| crystal | space group | system | functional | remark | result |
|---|---|---|---|---|---|
| Pd₁₃Te₃(110) (Fd3̄m)/HfRu(110) (Pm3̄m) | - | - | ML-r2SCAN+rVV10 | this method failed a lab check | work of interfacial separation 3.96 J/m^2 |
| Y | I4/mmm | dilute Cu solute | ML-r²SCAN | - | enthalpy of dissolution of the solute from its elemental form 0.36 eV |